Task: estimate the ML-DFT (r2SCAN) result for amorphous Zn0.95La0.05O0.085N0.626 (remark: a learned potential made the glass).
Answer: zero-frequency dielectric constant 16.2

Q: What does ML-DFT (r2SCAN) give for amorphous Ge23Se66Te11 (remark: a learned potential made the glass)?
A: The zero-frequency dielectric constant is 9.4.

Task: estimate the ML-DFT (r2SCAN) result for amorphous Si0.63Ba0.29Mg0.08O1.087N0.362 (remark: a learned potential made the glass).
Answer: zero-frequency dielectric constant 9.6

Task: estimate the ML-DFT (r2SCAN) result for amorphous B51Sr27Mo22 oxynitride with 7% N (remark: a learned potential made the glass).
Answer: zero-frequency dielectric constant 8.9

Q: What does ML-DFT (r2SCAN) give for amorphous Sb15P32S38Te15 (remark: a learned potential made the glass)?
A: The zero-frequency dielectric constant is 17.3.

Task: estimate the ML-DFT (r2SCAN) result for amorphous Bi63Si37 oxynitride with 20% N (remark: a learned potential made the glass).
Answer: zero-frequency dielectric constant 19.3

Q: What does ML-DFT (r2SCAN) give for amorphous Zr35Hf28Ti20La17 oxide (remark: a learned potential made the glass)?
A: The zero-frequency dielectric constant is 23.1.

Task: estimate the ML-DFT (r2SCAN) result for amorphous Hf0.56La0.29Si0.15O0.796N0.706 (remark: a learned potential made the glass).
Answer: zero-frequency dielectric constant 22.3

Task: estimate the ML-DFT (r2SCAN) result for amorphous GaO1.225N0.183 (remark: a learned potential made the glass).
Answer: zero-frequency dielectric constant 11.6

Q: What does ML-DFT (r2SCAN) give for amorphous 87TiO2-13BaO (mol%) (remark: a learned potential made the glass)?
A: The zero-frequency dielectric constant is 27.7.

Task: estimate the ML-DFT (r2SCAN) result for amorphous Nb68Zr32 oxynitride with 22% N (remark: a learned potential made the glass).
Answer: zero-frequency dielectric constant 28.0

Q: What does ML-DFT (r2SCAN) give for amorphous 37In2O3-31.1Al2O3-31.9HfO2 (mol%) (remark: a learned potential made the glass)?
A: The zero-frequency dielectric constant is 14.0.

Q: What does ML-DFT (r2SCAN) give for amorphous 44In2O3-50.7SnO2-5.2Al2O3 (mol%) (remark: a learned potential made the glass)?
A: The zero-frequency dielectric constant is 15.3.

Q: What does ML-DFT (r2SCAN) give for amorphous 66Al2O3-19B2O3-15La2O3 (mol%) (remark: a learned potential made the glass)?
A: The zero-frequency dielectric constant is 10.1.

Q: What does ML-DFT (r2SCAN) give for amorphous Hf60Zr34Ge6 oxynitride with 28% N (remark: a learned potential made the glass)?
A: The zero-frequency dielectric constant is 23.6.

Q: What does ML-DFT (r2SCAN) give for amorphous C70Ba30 oxide (remark: a learned potential made the glass)?
A: The zero-frequency dielectric constant is 8.7.

Task: estimate the ML-DFT (r2SCAN) result for amorphous Al0.73La0.27O0.947N0.368 (remark: a learned potential made the glass).
Answer: zero-frequency dielectric constant 14.4

Q: What does ML-DFT (r2SCAN) give for amorphous 91.3TiO2-8.7Nb2O5 (mol%) (remark: a learned potential made the glass)?
A: The zero-frequency dielectric constant is 31.6.

Task: estimate the ML-DFT (r2SCAN) result for amorphous Sn69Ti17Si14 oxide (remark: a learned potential made the glass).
Answer: zero-frequency dielectric constant 14.1

Q: What does ML-DFT (r2SCAN) give for amorphous 41.2Nb2O5-18.4Bi2O3-15.8La2O3-24.6WO3 (mol%) (remark: a learned potential made the glass)?
A: The zero-frequency dielectric constant is 21.5.

Q: What does ML-DFT (r2SCAN) give for amorphous 42.4ZrO2-29.3SiO2-19.6HfO2-8.7Y2O3 (mol%) (remark: a learned potential made the glass)?
A: The zero-frequency dielectric constant is 15.5.

Task: estimate the ML-DFT (r2SCAN) result for amorphous Hf0.49Al0.26La0.25O0.766N0.653 (remark: a learned potential made the glass).
Answer: zero-frequency dielectric constant 21.0

Task: estimate the ML-DFT (r2SCAN) result for amorphous La37H56O7 at 1.826 g/cm³ (remark: a learned potential made the glass).
Answer: zero-frequency dielectric constant 16.4

Task: estimate the ML-DFT (r2SCAN) result for amorphous Si43Ta33Al12La12 oxide (remark: a learned potential made the glass).
Answer: zero-frequency dielectric constant 9.7

Task: estimate the ML-DFT (r2SCAN) result for amorphous 64.6ZnO-26.7GeO2-6.2WO3-2.6La2O3 (mol%) (remark: a learned potential made the glass).
Answer: zero-frequency dielectric constant 12.6

Task: estimate the ML-DFT (r2SCAN) result for amorphous Si0.74Zr0.17B0.09O0.467N0.992 (remark: a learned potential made the glass).
Answer: zero-frequency dielectric constant 9.6

Task: estimate the ML-DFT (r2SCAN) result for amorphous P0.92B0.08O0.66N1.173 (remark: a learned potential made the glass).
Answer: zero-frequency dielectric constant 7.10

Task: estimate the ML-DFT (r2SCAN) result for amorphous Si0.74Al0.11La0.08B0.07O0.748N0.748 (remark: a learned potential made the glass).
Answer: zero-frequency dielectric constant 8.3

Task: estimate the ML-DFT (r2SCAN) result for amorphous Si0.87B0.13O1.36N0.384 (remark: a learned potential made the glass).
Answer: zero-frequency dielectric constant 4.49

Q: What does ML-DFT (r2SCAN) give for amorphous Si71Al29 oxynitride with 47% N (remark: a learned potential made the glass)?
A: The zero-frequency dielectric constant is 7.30.

Q: What does ML-DFT (r2SCAN) give for amorphous 65ZrO2-27HfO2-8TiO2 (mol%) (remark: a learned potential made the glass)?
A: The zero-frequency dielectric constant is 22.8.

Task: estimate the ML-DFT (r2SCAN) result for amorphous Zn50Sn33Ga17 oxide (remark: a learned potential made the glass).
Answer: zero-frequency dielectric constant 14.0